{"formula": "Mo(110)/Ta2O5(100) (B-type pentoxide type) interface", "xc": "ML-r2SCAN+rVV10", "interface spacing [Å]": 1.62}
{"formula": "Au(111)/AlN(10−10) (wurtzite type) interface", "xc": "ML-r2SCAN+rVV10", "interface spacing [Å]": 2.26}
{"formula": "Sn(100)/MgO(001) (rock salt type) interface", "xc": "ML-r2SCAN+rVV10", "interface spacing [Å]": 3.25}
{"formula": "CuZn(110)/KCl(001) (rock salt type) interface", "xc": "ML-r2SCAN+rVV10", "interface spacing [Å]": 3.22}
{"formula": "Li(110)/TiO2(101) (anatase structure) interface", "xc": "ML-r2SCAN+rVV10", "interface spacing [Å]": 1.19}
{"formula": "Pb(001)/YB6(111) (calcium hexaboride type) interface", "xc": "ML-r2SCAN+rVV10", "interface spacing [Å]": 2.42}
{"formula": "Al(111)/C-terminated MoC(0001) (tungsten carbide type) interface", "xc": "ML-r2SCAN+rVV10", "interface spacing [Å]": 1.35}
{"formula": "W(110)/MgWO4(010) (wolframite type) interface", "xc": "ML-r2SCAN+rVV10", "interface spacing [Å]": 1.95}
{"formula": "Sr(111)/SiO2(101) (α-cristobalite structure) interface", "xc": "ML-r2SCAN+rVV10", "interface spacing [Å]": 2.37}
{"formula": "Li(110) on Ti-ended Ti2SnC(0001) (211 MAX structure)", "xc": "ML-r2SCAN+rVV10", "interface spacing [Å]": 2.59}
{"formula": "Ni(001)/YSi(010) (CrB type) interface", "xc": "ML-r2SCAN+rVV10", "interface spacing [Å]": 1.97}
{"formula": "In(101) on TiSi2(010) (C49 structure)", "xc": "ML-r2SCAN+rVV10", "interface spacing [Å]": 2.04}
{"formula": "Cu(001) on TaB(101) (CrB structure)", "xc": "ML-r2SCAN+rVV10", "interface spacing [Å]": 1.55}
{"formula": "Pb(111)/V-terminated V3Si(001) (A15 type) interface", "xc": "ML-r2SCAN+rVV10", "interface spacing [Å]": 2.01}
{"formula": "Pt(111) on KBr(001) (rock salt structure)", "xc": "ML-r2SCAN+rVV10", "interface spacing [Å]": 2.80}
{"formula": "Ta(110)/La-terminated La2SiO5(010) (X1 oxyorthosilicate type) interface", "xc": "ML-r2SCAN+rVV10", "interface spacing [Å]": 1.80}
{"formula": "Pb(111)/YF3(111) (β-YF3 type) interface", "xc": "ML-r2SCAN+rVV10", "interface spacing [Å]": 2.48}
{"formula": "Ir(111)/GaN(11−20) (wurtzite type) interface", "xc": "ML-r2SCAN+rVV10", "interface spacing [Å]": 2.06}
{"formula": "Ru(0001) on W2C(111) (ζ-Fe2N structure)", "xc": "ML-r2SCAN+rVV10", "interface spacing [Å]": 1.70}
{"formula": "W(110)/Ti-terminated TiB2(0001) (aluminium diboride type) interface", "xc": "ML-r2SCAN+rVV10", "interface spacing [Å]": 2.37}
{"formula": "Cu3Au(111)/LaScO3(001) (orthorhombic perovskite type) interface", "xc": "ML-r2SCAN+rVV10", "interface spacing [Å]": 2.03}
{"formula": "Ba(110)/LaScO3(010) (orthorhombic perovskite type) interface", "xc": "ML-r2SCAN+rVV10", "interface spacing [Å]": 1.41}
{"formula": "CoAl(110)/W-terminated WC(0001) (tungsten carbide type) interface", "xc": "ML-r2SCAN+rVV10", "interface spacing [Å]": 2.22}
{"formula": "Nb(110)/TaSi2(10−11) (C40 type) interface", "xc": "ML-r2SCAN+rVV10", "interface spacing [Å]": 1.73}